Estimates, from a fitted model

# ML-estimated temperature of fusion [kelvins]; ML-estimated thermal conductivity [W/(m K)]
Rb10Ca2TeI6Br12 | 818 0.435
SrEr$_{2}$Nb$_{3}$Cl$_{9}$O$_{7}$ | 1090 1.04
MgHgF4 | 1011 1.95
Co$_{8}$Sc$_{26}$Sn$_{9}$ | 1439 2.18
AgScSe$_{2}$ | 1408 1.08
KAl6MnPb3O16 | 1557 2.86
TmZn$_{3}$B$_{2}$ | 1449 27.9
TaW$_{7}$ | 3418 117
monoclinic Cs$_{2}$Ag$_{2}$GeSe$_{4}$ (space group C2/c) | 1002 0.367
Li$_{9}$Sn$_{4}$ | 1010 21.1
samarium oxyiodide | 1731 2.85
Na$_{3}$InBr$_{6}$ | 749 0.65
ytterbium disilicide | 1574 20.5
Ir$_{4}$O | 2039 25.3
Be$_{2}$As | 1501 24.8
Ca$_{0.4}$Pb$_{0.6}$Cl$_{2}$ | 808 0.63
Cs$_{8}$PbO$_{6}$ | 902 0.62
Tl3MnBr5 (space group Pbca) | 626 0.396
Cu2SnHgO4 | 1214 3.28
Na$_{3}$Cd$_{2}$Ga$_{3}$Te$_{8}$ | 919 0.62
Cd(ReO4)2 | 877 2.34
Li$_{2}$SnBr$_{6}$ | 631 0.99
monoclinic Tl$_{5}$S$_{2}$Cl (space group P2$_{1}$/c) | 731 0.499
I$_{5}$AsO$_{10}$ | 704 1.78
Hf3Sc2Ge5 | 2026 14.2
antimony pentafluoride | 374 2.57
Cs$_{3}$Na$_{12}$LaMn$_{2}$Cl$_{22}$ | 800 0.77
indium(III) chloride | 681 1.69
Nd$_{3}$GaRu | 1049 0.82
Lu3AlO6 | 2516 4.97